- NaAuSi2O6 (space group C2/c): ML-r2SCAN+U and HSE06 ε_∞ 3.15
- ZnMnB4Se8 (space group P-4): ML-r2SCAN+rVV10 and HSE06 ε_∞ 6.84
- Pb3Mg3(ThO6)(SbO4)2 (space group P321): ML-HSE06 ε_∞ 3.92
- MgBe3Te4 (space group P-43m): ML-HSE06 ε_∞ 6.34
- arsenic monoselenide (space group C2/m): ML-r2SCAN and r2SCAN+rVV10 ε_∞ 11.4
- calcium metasilicate (space group C2/c): ML-HSE06 ε_∞ 2.61
- Sr5Si2N6 (space group C2/c): ML-r2SCAN r2SCAN electronic dielectric constant 4.96
- PbCa3Mn2O8 (space group C2/c): ML-r2SCAN+U and HSE06 ε_∞ 4.69
- Sr3MgGe2O8 (space group P1): ML-r2SCAN+U and HSE06 ε_∞ 3.07
- C12H24N6O6S4 (space group P-1): ML-r2SCAN and PBEsol+U ε_∞ 2.95
- P2W2O11 (space group R-3m): ML-r2SCAN r2SCAN electronic dielectric constant 4.13
- Pb5TeO8 (space group P21/c): ML-HSE06 ε_∞ 5.12
- La4N2S3 (space group C2/m): ML-HSE06 ε_∞ 5.64
- Cs2PdI2Cl4 (space group I4/mmm): ML-r2SCAN and r2SCAN+rVV10 ε_∞ 7.25
- K2RaLiCrAs10 (space group Cc): ML-r2SCAN ε_∞ 8.7
- GaMoN3 (space group Cc): ML-r2SCANh ε_∞ 6.12
- benitoite-type TlGe3TaO9: ML-HSE06 ε_∞ 3.22
- MnInGaF6 (space group P312): ML-r2SCAN+U and HSE06 ε_∞ 2.41
- Cs3Sc(AsO4)2 (space group P-3m1): ML-r2SCAN r2SCAN electronic dielectric constant 3.07
- magnesium metaphosphate (space group P-1): ML-HSE06, on the structure from r2SCAN+U ε_∞ 2.43
- molybdenum oxytrifluoride (space group P212121): ML-r2SCAN+U and HSE06 ε_∞ 3.49
- SrNi2O3 (space group Immm): ML-PBE0 ε_∞ 4.56
- Mg2CaWO6 (space group R3): ML-r2SCAN ε_∞ 3.84
- Na4Zn3V3O12I (space group R3c): ML-r2SCAN r2SCAN electronic dielectric constant 3.05
- CsKRbLaF6 (space group C2): ML-r2SCAN ε_∞ 2.03
- Ga2HfO5 (space group P21/c): ML-r2SCAN r2SCAN electronic dielectric constant 3.91
- bismuth niobate (space group Cmcm): ML-r2SCAN ε_∞ 5.14
- CaMgTe2 (space group I222): ML-r2SCAN r2SCAN electronic dielectric constant 6.01
- fluorosulfonyl azide (space group Cc): ML-r2SCAN ε_∞ 2.31
- Ag2CdSiS4 (space group I-42m): ML-r2SCAN r2SCAN electronic dielectric constant 5.87
- FeSeI (space group P63mc): ML-r2SCAN and r2SCAN+rVV10 ε_∞ 10.2
- MgFeAs4O12 (space group C2/c): ML-HSE06 ε_∞ 3.09